Machine-learning estimates for possibly hypothetical materials

Crystal, Space group, Functional, Result
CaAg2F6, "P-1, triclinic", ML-r²SCAN and r²SCAN+rVV10, optical permittivity ε_opt 3.4
TlAlCl4, "P21/c, monoclinic", ML-r²SCAN+rVV10, effective mass of a hole (m*h) 4 m0
Zr3TiBe2C5, C2/m, ML-r2SCAN, bulk modulus B0 227 GPa
Zn2S3, "C2221, orthorhombic", ML-r²SCAN+rVV10, bulk modulus B0 57 GPa